# Predictions of a model fitted to DFT for known or invented materials (not simulated directly)

Formula  Symmetry  System  Theory  E_form [eV]
tetragonal ScPt₂Si₂  P4/nmm, No. 129  neutral silicon vacancy (VSi), Si-rich growth conditions  ML-r2SCAN  0.87
cubic AuPt₃  Pm3̄m, No. 221  neutral gold vacancy (VAu), Au-rich growth conditions  ML-r2SCAN  0.84
Y4IrBi  F-43m  neutral Ir vacancy, Ir-rich  ML-r2SCAN  3.01
orthorhombic WIr  Pmma, No. 51  neutral iridium vacancy (VIr), Ir-rich growth conditions  ML-r2SCAN  3.73
KHf2N3  I4/mmm  neutral N vacancy, N-rich  ML-PBEsol  4.04
Mg2BeAl2Zn4S10  P21/c  neutral S vacancy, S-rich  ML-r2SCAN+rVV10  3.77
triclinic Sr₂LaNb₃O₁₁  P1̄, No. 2  neutral niobium vacancy (VNb), Nb-rich growth conditions  ML-r2SCAN  13.45
tetragonal AlNi₄Pd₂  I4/mcm, No. 140  neutral aluminum vacancy (VAl), Al-rich growth conditions  ML-r2SCAN  3.31
trigonal Mg₇Cd₂As₂S₆  P3̄m1, No. 164  neutral sulfur vacancy (VS), S-rich growth conditions  ML-r2SCAN+rVV10  4.53
orthorhombic Ac₂DyPO₇  Cmcm, No. 63  neutral oxygen vacancy (VO), O-rich growth conditions  ML-r2SCAN  5.46
tetragonal Sr₈YFe₆RhO₂₄  P4/mmm, No. 123  neutral oxygen vacancy (VO), O-rich growth conditions  ML-r2SCAN  0.56
monoclinic magnesium sesquicarbide  C2/m, No. 12  neutral magnesium vacancy (VMg), Mg-rich growth conditions  ML-r2SCAN  3.02
triclinic GeH₂TeO₆  P1, No. 1  neutral oxygen vacancy (VO), O-rich growth conditions  ML-r2SCANh  1.78
YPt2CuGa  P-3m1  neutral Ga vacancy, Ga-rich  ML-r2SCAN  2.05
monoclinic Ba₃B₆O₁₁F₂  P2₁, No. 4  neutral fluorine vacancy (VF), F-rich growth conditions  ML-r2SCAN  6.69
monoclinic LaCuP₂S₂O₄  C2/c, No. 15  neutral sulfur vacancy (VS), S-rich growth conditions  ML-r2SCAN  1.96
Rh3Ge2  P-3m1  neutral Rh vacancy, Rh-rich  ML-r2SCAN  1.37
hexagonal YbPtIn  P6̄2m, No. 189  neutral platinum vacancy (VPt), Pt-rich growth conditions  ML-r2SCAN  2.23
monoclinic Bi₂CuNbO₆  P2₁/c, No. 14  neutral oxygen vacancy (VO), O-rich growth conditions  ML-r2SCAN  3.66
monoclinic K₄MgP₁₄  P2/c, No. 13  neutral magnesium vacancy (VMg), Mg-rich growth conditions  ML-r2SCAN+rVV10  3.78
CaCuAuGa2  I-4m2  neutral Ga vacancy, Ga-rich  ML-r2SCAN  1.24
monoclinic MnFeHfN₃  P2₁/m, No. 11  neutral nitrogen vacancy (VN), N-rich growth conditions  ML-r2SCAN  1.28
BaCaGe  Pnma  neutral Ba vacancy, Ba-rich  ML-r2SCAN+rVV10  2.70
SiAs3N  P312  neutral N vacancy, N-rich  ML-r2SCAN  5.13
triclinic Li₅Cr₂N₅  P1̄, No. 2  neutral nitrogen vacancy (VN), N-rich growth conditions  ML-r2SCAN  2.30
tetragonal Hf₄WC₄N  I4/m, No. 87  neutral nitrogen vacancy (VN), N-rich growth conditions  ML-r2SCAN  2.94
monoclinic ordered Sr₀.₅Ca₀.₅ReO₃  C2/m, No. 12  neutral oxygen vacancy (VO), O-rich growth conditions  ML-r2SCAN  4.81
BaCu  Pnma  neutral Ba vacancy, Ba-rich  ML-r2SCAN  1.51
LaNiAsN  P4/nmm  neutral N vacancy, N-rich  ML-r2SCAN  1.43
orthorhombic ScHf₆TaGe₁₆  Cmm2, No. 35  neutral germanium vacancy (VGe), Ge-rich growth conditions  ML-r2SCAN  0.55
tetragonal KBaMgMn₂As₃  P4/nmm, No. 129  neutral arsenic vacancy (VAs), As-rich growth conditions  ML-r2SCAN+rVV10  3.71
orthorhombic Sr₃Zn₂Si₂Pt₂Pb₁₂  Pmn2₁, No. 31  neutral lead vacancy (VPb), Pb-rich growth conditions  ML-r2SCAN  0.56